Properties predicted by machine learning for real and hypothetical materials (not first-principles results).

When monolayer HfS2 on ZrSiSe is calculated with ML-r²SCAN+rVV10 with HSE06 band edges (remark: this method failed a lab check), the electron barrier is 0.29 eV.

When AgSbZn (P4̄2m) is calculated with ML-r²SCAN+rVV10 (remark: without LO-TO splitting), the highest zone-center phonon frequency is 173 cm⁻¹.

We ran ML-DFT (r2SCAN) on InAlP₂(110) with a ScAl₃ overlayer and found that its interface energy is 0.53 J/m².

When amorphous Al96Y4 oxide is calculated with ML-r²SCAN+rVV10 (remark: a learned potential made the glass), the Young's modulus is 159 GPa.

When the Ba₃Bi₂Lu₂O₁₁(101̄7) surface (R3̄m) (from the bulk band edges) is calculated with ML-hybrid DFT (HSE06), the ionization potential is 5.94 eV.

When NdO₂₄Rh₄Sc₇ (Pnnm) (at a temperature of 300 K) is calculated with ML-DFT (r2SCAN), the isotopically pure lattice thermal conductivity is 3.9 W/(m K).

When SrZrO3/AgNbO3 on SrTiO3(001) is calculated with an ML model of a dielectric-dependent hybrid with spin–orbit coupling (remark: this method failed a lab check), the electron barrier from the first layer into the second is -2.46 eV.

When ScF₃(110) (Pm3̄m)/BaTiO₃(110) (P4mm) is calculated with ML-r²SCAN+rVV10 (remark: this method failed a lab check), the work of separation is 2.16 J/m².

When monolayer BiOI on Cu3Au(111) is calculated with ML-r²SCAN+rVV10, the unrelaxed work of separation is 0.47 J/m².

We ran ML-r²SCAN+rVV10 on 2L-NbNi₂S₃ (remark: this method failed a lab check) and found that its work of separation is 0.359 J/m².

When Na3NpF8 (I4/mmm) is calculated with ML-DFT (r2SCAN), the mean electron effective mass is 21.4 electron masses.

We ran ML-DFT (r2SCAN) on crystalline VRu on top of Al₂O₃, with 2 O/nm² at the interface (remark: a learned potential made the glass) and found that its unrelaxed work of separation is 2.47 J/m².

We ran ML-r²SCAN+rVV10 with HSE06 band edges on K(100) (Im3̄m)/CaO(100) (Fm3̄m) (remark: this method failed a lab check) and found that its electron barrier is 1.67 eV.

When one holmium and one tellurium atom with their lattice sites swapped in Ho₃Te₄ (R3̄m) (charge: 0) is calculated with ML-r²SCAN+rVV10, the energy to exchange two nearby atoms is 5.75 eV.

When monolayer Bi2Se3 on Bi(0001) is calculated with ML-r²SCAN+rVV10 with HSE06 band edges (remark: this method failed a lab check), the electron barrier is -0.77 eV.

We ran ML-r²SCAN+rVV10 on the F₁₀Tl₄Zn₃(111) surface (I4/mmm) and found that its surface energy is 0.50 J/m².